Estimated by a model fitted to DFT

Calculations on an α-MoB(001)/cubic BaTe(100) junction with ML-r²SCAN+rVV10 (remark: this method failed a lab check: work of separation) yield an interface separation energy of 0.91 J m⁻².
With ML-r²SCAN+rVV10, we obtain for a fcc Ag(100)/ferroelectric orthorhombic HfO2(100) junction (remark: this method failed a lab check: work of separation) an interface separation energy of 0.7 J m⁻².
With ML-r²SCAN+rVV10, we obtain for an orthorhombic BiF3(101)/trigonal SrMg2Sb2(0001) junction an interface separation energy of 0.9 J m⁻².
Calculations on a marcasite-type CuSe2(101)/cubic MgSe2(100) junction with ML-r²SCAN+rVV10 (remark: this method failed a lab check: work of separation) yield an interface separation energy of 0.72 J m⁻².
Calculations on a monoclinic TaSb2(10-1)/tetragonal TiAl3(001) junction with ML-r²SCAN+rVV10 yield an interface separation energy of 2.05 J m⁻².
Calculations on an orthorhombic CrB(021)/C40 TaGe2(10-11) junction with ML-r²SCAN+rVV10 yield an interface separation energy of 4.44 J m⁻².
With ML-r²SCAN+rVV10, we obtain for TiN(001) in contact with NbSi2(0001) (remark: this method has passed no lab check, and failed one on pairs that react) a work of interfacial separation per unit area of 2.25 J m⁻².
Calculations on an orthorhombic Nb3B4(001)/monoclinic InTaO4(010) junction with ML-r²SCAN+rVV10 (remark: this method failed a lab check: work of separation) yield an interface separation energy of 3.04 J m⁻².